Learned estimates of DFT results for possibly hypothetical materials:

When Mn2TaSbTe2 [P1] is calculated with ML-r²SCAN+rVV10 (remark: without LO-TO splitting), the highest phonon wavenumber at q = 0 (without LO–TO splitting) is 245 cm⁻¹.

When HgPb2O2Cl2 [C2/m] is calculated with ML-r²SCAN+rVV10 (remark: without LO-TO splitting), the highest phonon wavenumber at q = 0 (without LO–TO splitting) is 566 cm⁻¹.

When calcite-type CoCO3 is calculated with ML-PBEsol+U (remark: without LO-TO splitting), the highest phonon wavenumber at q = 0 (without LO–TO splitting) is 1412 cm⁻¹.

We ran ML-r2SCAN on SnHf7O16 [I-4m2] (remark: without LO-TO splitting) and found that its highest phonon wavenumber at q = 0 (without LO–TO splitting) is 725 cm⁻¹.

We ran ML-r²SCAN+rVV10 on Sc2Po2Sb4Te2Se4S [P-1] (remark: without LO-TO splitting) and found that its highest phonon wavenumber at q = 0 (without LO–TO splitting) is 279 cm⁻¹.

When LaGaAlP3 [Cc] is calculated with ML-r2SCAN (remark: without LO-TO splitting), the highest phonon wavenumber at q = 0 (without LO–TO splitting) is 420 cm⁻¹.

When FeVO3 [P-3] is calculated with ML-r²SCAN+U (remark: without LO-TO splitting), the highest phonon wavenumber at q = 0 (without LO–TO splitting) is 662 cm⁻¹.

We ran ML-r2SCAN on Ni3P [I-4] (remark: without LO-TO splitting) and found that its highest phonon wavenumber at q = 0 (without LO–TO splitting) is 413 cm⁻¹.

When FeNi9Sb2 [P4/mmm] is calculated with ML-r2SCAN (remark: without LO-TO splitting), the highest phonon wavenumber at q = 0 (without LO–TO splitting) is 299 cm⁻¹.

When RhTmSb [F-43m] is calculated with ML-r2SCAN (remark: without LO-TO splitting), the highest phonon wavenumber at q = 0 (without LO–TO splitting) is 163 cm⁻¹.

We ran ML-r2SCAN on BeC2O5 [P21/c] (remark: without LO-TO splitting) and found that its highest phonon wavenumber at q = 0 (without LO–TO splitting) is 1782 cm⁻¹.

We ran ML-r2SCAN on SnZnSr2O5 [Cmc21] (remark: without LO-TO splitting) and found that its highest phonon wavenumber at q = 0 (without LO–TO splitting) is 635 cm⁻¹.